Learned estimates of DFT results for real and hypothetical materials (not calculations).

Ca3Mn3W2SeO12 (space group P1, No. 1) by ML-r2SCAN+U => conduction-band effective mass 4.2 mₑ
amorphous Nb71B22P7 oxide by ML-r2SCAN+rVV10 (remark: a learned potential made the glass) => Young modulus 59 GPa
non-crystalline aluminum silicon oxynitride (Si/(Al+Si) = 0.43, N/(N+O) = 0.21) by an ML model of a learned potential => density 2.76 g/cc
a-Y0.7Nb0.3O1.8 deposited on 4H-SiC by ML-r2SCAN with hybrid band edges (remark: a learned potential made the glass; this method failed a lab check) => conduction band discontinuity (Y0.7Nb0.3O1.8 minus 4H-SiC) -0.21 eV
iron diboride (space group P6_3/mmc, No. 194), (10-12) surface plane by ML-DFT-r2SCAN => E_vac − EF 4.96 eV
calcium metaphosphate (space group C2/c, No. 15), H_O by ML-DD-RSH-CAM (remark: further charges may be stable) => (+/0) level relative to the valence band maximum 6.33 eV
Au (111)/W-ended W2B (001) by ML-r2SCAN+rVV10 (remark: this method failed a lab check) => work of separation 3.96 J/m2
single-layer GaTe/CoSi2 (111) interface by ML-r2SCAN+rVV10 => work of adhesion W_adh for rigid separation 0.33 J/m2